Machine-learning estimates, not calculations

Calculations on the complex formed by a vacancy on the Be sublattice and a N-for-O substitution in bromellite (beryllium oxide) with ML-predicted HSE06 hybrid DFT (remark: shallow levels aren't counted) yield a transition level above valence band (+1/0) of 2.4 eV.